Surrogate-model predictions

estimated r2SCAN+rVV10 gives Pt3Sn(111) in contact with SrMoO3(110) (remark: this method has passed no lab check, and failed one on pairs that react) an ideal work of separation of 1.5 J/m2.

estimated r2SCAN+rVV10 predicts that the Cu(111)/YF3(010) interface (remark: this method failed a lab check: work of separation) has an ideal work of separation of 0.4 J/m2.